Estimates, from a fitted model

# ML-estimated lattice constant c [Å]; ML-estimated compression modulus [GPa]
Sc2VPt5Si2 (P4/mbm, no. 127) | 4.208 198
Ca3TiAs5 (P6_3/mcm, no. 193) | 6.05 61
R-3m CuAl0.48Cr0.52O2 | 19.24 170
Ca2CuWO6 (I4/m, no. 87) | 8.38 141
P4/mbm ScB2Ni2 | 4.221 188
Sr2BeO2F2 (I4/mmm, no. 139) | 14.45 87
Ba8Pt3Hg3S18 (P-6, no. 174) | 6.63 47.7
P63/mmc TbAg0.57In1.43 | 6.91 68
ZnC2S2(OI)6 (R-3, no. 148) | 12.97 11.6
TiO24I3 (R3m, no. 160) | 13.03 20.3
MoIn (P-6m2, no. 187) | 6.19 136
Na1.8Li0.2Al2Bi2O7 (P-31c, no. 163) | 8.03 58
Rb2Zn3SnP4 (I4/mmm, no. 139) | 16.58 40.7
Co2Br2C (P-3m1, no. 164) | 10.52 33.9
BaFeSnAs3O12 (R-3, no. 148) | 19.99 68
Pr2Ti2S2O5 (I4/mmm, no. 139) | 23.92 118